{"formula": "Ca(H2PO2)2", "sg": "C2/c", "case": "(100) surface", "xc": "ML-r²SCAN+rVV10", "VBM depth below vacuum [eV]": 6.54}
{"formula": "TiVCo2SnBi(001) surface", "sg": "P-4m2, #115", "xc": "ML-r²SCAN+rVV10", "VBM depth below vacuum [eV]": 4.01}
{"formula": "MgSiO3(20-25) surface", "sg": "R3m, #160", "xc": "ML-DFT-r2SCAN", "VBM depth below vacuum [eV]": 6.54}
{"formula": "Sb2TeSeI2(101) surface", "sg": "Pnma, #62", "xc": "ML-r²SCAN+rVV10", "VBM depth below vacuum [eV]": 5.77}
{"formula": "PrSbS3(010) surface", "sg": "Pna21, #33", "xc": "ML-DFT-r2SCAN", "remark": "4f levels left out", "VBM depth below vacuum [eV]": 5.73}
{"formula": "Mg5ZnPoTe2Se3(100) surface", "sg": "P21/m, #11", "xc": "ML-DFT-r2SCAN", "VBM depth below vacuum [eV]": 5.34}
{"formula": "BaMoO4(100) surface", "sg": "I41/amd, #141", "xc": "ML-r²SCAN+rVV10", "VBM depth below vacuum [eV]": 7.36}
{"formula": "NaMg2Y2AsS4(31-2) surface", "sg": "C2/m, #12", "xc": "ML-r²SCAN+rVV10", "VBM depth below vacuum [eV]": 4.50}
{"formula": "Cd2SnSe4", "sg": "Pnma", "case": "(100) surface", "xc": "ML-r²SCAN+rVV10", "VBM depth below vacuum [eV]": 6.11}
{"formula": "MgNiPt3O8(10-11) surface", "sg": "R-3m, #166", "xc": "ML-r²SCAN+U+rVV10", "VBM depth below vacuum [eV]": 5.85}
{"formula": "AgCu7In8S16", "sg": "I-4", "case": "(100) surface", "xc": "ML-DFT-r2SCAN", "VBM depth below vacuum [eV]": 5.08}
{"formula": "ScNb3S6(0001) surface", "sg": "P6322, #182", "xc": "ML-DFT-r2SCAN", "VBM depth below vacuum [eV]": 2.33}
{"formula": "La3LuO6", "sg": "P21/c", "case": "(112) surface", "xc": "ML-DFT-r2SCAN", "VBM depth below vacuum [eV]": 5.25}
{"formula": "K2Tl3NpO6(11-1) surface", "sg": "C2/m, #12", "xc": "ML-DFT-r2SCAN", "VBM depth below vacuum [eV]": 4.27}
{"formula": "Mg2MnO4", "sg": "P4122", "case": "(110) surface", "xc": "ML-DFT-r2SCAN", "VBM depth below vacuum [eV]": 5.73}
{"formula": "Al2SiSe(0001) surface", "sg": "P-3m1, #164", "xc": "ML-DFT-r2SCAN", "VBM depth below vacuum [eV]": 4.86}
{"formula": "In2Se2S", "sg": "Imm2", "case": "(130) surface", "xc": "ML-r²SCAN+rVV10", "VBM depth below vacuum [eV]": 6.33}
{"formula": "NaLaCl4(1-11) surface", "sg": "P-1, #2", "xc": "ML-r²SCAN+rVV10", "VBM depth below vacuum [eV]": 7.80}
{"formula": "Pb3Sb2Te2Se4(0001) surface", "sg": "R-3m, #166", "xc": "ML-r²SCAN+rVV10", "VBM depth below vacuum [eV]": 5.27}
{"formula": "Ca2AlGeAs(10-1) surface", "sg": "P21/m, #11", "xc": "ML-DFT-r2SCAN", "VBM depth below vacuum [eV]": 3.41}
{"formula": "VO(PO4)", "sg": "P21/c, #14", "case": "(010) surface plane", "xc": "ML-r²SCAN+rVV10", "VBM depth below vacuum [eV]": 8.21}
{"formula": "CdZrO3(0001) surface", "sg": "R-3, #148", "xc": "ML-DFT-r2SCAN", "VBM depth below vacuum [eV]": 6.14}
{"formula": "ZnGeSb2(110) surface", "sg": "I-42d, #122", "xc": "ML-r²SCAN+rVV10", "VBM depth below vacuum [eV]": 4.71}
{"formula": "orthorhombic Ca2Ge(001) surface", "xc": "ML-r²SCAN+rVV10", "VBM depth below vacuum [eV]": 2.75}
{"formula": "BaMg(ZrN2)2(102) surface", "sg": "I-42d, #122", "xc": "ML-DFT-r2SCAN", "VBM depth below vacuum [eV]": 2.89}
{"formula": "BiInTe3", "sg": "P21/m", "case": "(103) surface", "xc": "ML-DFT-r2SCAN", "VBM depth below vacuum [eV]": 5.32}
{"formula": "SrGd2BaO5(210) surface", "sg": "Pna21, #33", "xc": "ML-DFT-r2SCAN", "VBM depth below vacuum [eV]": 4.15}
{"formula": "Be7Zn14Sn2SeS22(110) surface", "sg": "Imm2, #44", "xc": "ML-DFT-r2SCAN", "VBM depth below vacuum [eV]": 5.52}
{"formula": "Ra2SiO4(011) surface", "sg": "Pnma, #62", "xc": "ML-DFT-r2SCAN", "VBM depth below vacuum [eV]": 4.13}
{"formula": "Li2SrC3(105) surface", "sg": "I4/mmm, #139", "xc": "ML-DFT-r2SCAN", "VBM depth below vacuum [eV]": 2.73}
{"formula": "Ni8SnGe3O16(101) surface", "sg": "Imma, #74", "xc": "ML-DFT-r2SCAN", "VBM depth below vacuum [eV]": 4.63}
{"formula": "Sr2RuSn(BO3)4", "sg": "R-3", "case": "(10-14) surface", "xc": "ML-DFT-r2SCAN", "VBM depth below vacuum [eV]": 5.18}